| formula | space group | system | theory | result |
|---|---|---|---|---|
| InAsSi3 | P21/c | temperature: 300 | ML-r2SCAN meta-GGA | direction-averaged phonon thermal conductivity of the isotopically pure crystal at 300 K from the Boltzmann transport equation with r2SCAN 7.3 W/(m K) |
| K4Mg7Sn6N10 | R3m, #160 | - | ML-r2SCAN meta-GGA | direction-averaged phonon thermal conductivity of the isotopically pure crystal at 300 K from the Boltzmann transport equation with r2SCAN 5.0 W/(m K) |
| Ca5La3MnIn3S15 | P6_3, #173 | 300 K | ML-r2SCAN meta-GGA | lattice thermal conductivity κl in the absence of isotopic disorder 0.80 W/(m K) |
| TiS2 | R-3m, #166 | 300 K | ML-r2SCAN+rVV10 | lattice thermal conductivity κl in the absence of isotopic disorder 8.4 W/(m K) |
| Cs2Co(SO4)2 | P2_1/c, #14 | 300 K | ML-r2SCAN+U | lattice thermal conductivity κl in the absence of isotopic disorder 0.74 W/(m K) |
| La2ZnO4 | I4/mmm, #139 | 300 K | ML-r2SCAN meta-GGA | lattice thermal conductivity κl in the absence of isotopic disorder 3.8 W/(m K) |
| LaCeN2I | P2_1/m, #11 | temperature: 300 | ML-r2SCAN meta-GGA | direction-averaged phonon thermal conductivity of the isotopically pure crystal at 300 K from the Boltzmann transport equation with r2SCAN 3.7 W/(m K) |
| Na4Co2BrCl3F4 | C2/m, #12 | 300 K | ML-r2SCAN+U | lattice thermal conductivity κl in the absence of isotopic disorder 1.78 W/(m K) |